Machine-learning estimates, not calculations

crystal, space group, system, method, remark, result
ferroelectric orthorhombic hafnium dioxide, -, (V_{Hf}–Kᵢ) defect complex, surrogate HSE06, -, binding energy (positive if they attract) (v_Hf(-4) + K_i(+1) → v_Hf–K_i(-3)) 2.89 eV
Cu2O, Pn-3m, "Al migration by the interstitial mechanism, cuprite, charge +1", ML-HSE06, -, migration barrier 0.97 eV
fluorite-type calcium difluoride, Fm3̄m, "chromium diffusing interstitially, charge state +2", ML-predicted r2SCAN, -, migration barrier 2.06 eV
InGaZnO4, P2/m, "Sb on Zn's site next to a vacancy of Ga, an ordered alloy", ML-estimated HSE06, -, binding energy (positive if they attract) (Sb_Zn(+3) + v_Ga(-1) → Sb_Zn–v_Ga(+2)) 1.88 eV
ZrSiO4, I41/amd, "Sb migration by the interstitial mechanism, zircon-type, charge +5", surrogate r2SCAN, -, migration barrier 1.74 eV
monoclinic gallia, -, (Be_{Ga}–Niᵢ) defect complex, ML-HSE06, shallow levels aren't counted, transition level below conduction band (+1/0) 1.02 eV
anatase titanium(IV) oxide, I4₁/amd, "chromium diffusing interstitially, charge state +6", ML-predicted r2SCAN, -, migration barrier 1.88 eV
orthorhombic yttrium(III) fluoride, Pnma, "chromium diffusing interstitially, charge state +3", estimated r2SCAN, -, migration barrier 1.85 eV
α-Al2O3, R-3c, Se on O's site next to Zn on Al's site, ML-predicted HSE06, shallow levels aren't counted, transition level above valence band (+1/0) 1.87 eV
alpha-quartz silicon(IV) oxide, P3₂21, (N_{O}–Oᵢ) defect complex, ML-HSE06, shallow levels aren't counted, transition level above valence band (+1/0) 1.83 eV
3C-carborundum, F4̄3m, "zinc diffusing interstitially, charge state 0", ML-r2SCAN, -, migration barrier 2.08 eV
monoclinic zirconium oxide, -, (Sr_{Zr}–Oᵢ) defect complex, estimated HSE06, -, binding energy (positive if they attract) (Sr_Zr(0) + O_i(+1) → Sr_Zr–O_i(+1)) 1.37 eV
2H-WS2, P63/mmc, C on S's site next to F on S's site, surrogate HSE06, shallow levels aren't counted, transition level above valence band (0/-1) 0.55 eV
zinc-blende InP, F-43m, C on P's site next to Ca on In's site, ML-predicted HSE06, -, binding energy (positive if they attract) (between neutral defects) 0.14 eV
wurtzite gallium mononitride, P6₃mc, "selenium diffusing interstitially, charge state 0", surrogate r2SCAN, -, migration barrier 1.2 eV
CuAu-I ordered InGaAs2, P-4m2, "Hf on Ga's site next to a vacancy of As, an ordered alloy", estimated HSE06, -, binding energy (positive if they attract) (Hf_Ga(+1) + v_As(+1) + 2 e⁻ → Hf_Ga–v_As(0)) 0.27 eV